{"compound": "VW5C4", "space_group": "#10", "method": "ML-DFT-r2SCAN", "plasma frequency ωp [eV]": 4.56}
{"compound": "interface of β-AlGa0.5In0.5O3 with β-Ga1.25Al0.75O3, pseudomorphic on β-Al0.5In0.25Ga1.25O3(010)", "method": "an ML model of a dielectric-dependent hybrid+SOC", "remark": "this method failed a lab check", "VBO (β-AlIn0.5Ga0.5O3 relative to β-Al0.75Ga1.25O3) [eV]": -0.08}
{"compound": "AlGaN2 (0001) covered by VNi3", "method": "ML-DFT-r2SCAN", "interfacial energy σ [J/m^2]": 2.01}
{"compound": "Fe3Si2O7", "space_group": "#100", "method": "ML-DFT-HSE06", "high-frequency relative permittivity": 3.37}
{"compound": "glassy Al0.76Hf0.24OxNy (N/(N+O) = 0.5)", "method": "ML-DFT-r2SCAN", "remark": "a learned potential made the glass", "total dielectric constant (electronic + ionic)": 12.9}
{"compound": "Fe2Al4O9", "space_group": "#165", "method": "ML-DFT-r2SCAN", "remark": "without LO-TO splitting", "ω_max(Γ) [cm⁻¹]": 775}
{"compound": "rock-salt ThGe (100)/cubic Y2O3 (110) interface", "method": "ML-r2SCAN+rVV10 with HSE06 band edges", "remark": "this method failed a lab check", "n-SBH [eV]": 1.48}
{"compound": "interface of PbSn0.75Zr0.25O3 with LaIn0.25Al0.75O3, pseudomorphic on PbSnO3(001)", "method": "an ML model of a dielectric-dependent hybrid+SOC", "remark": "this method failed a lab check", "VBO (PbZr0.25Sn0.75O3 relative to LaAl0.75In0.25O3) [eV]": 0.64}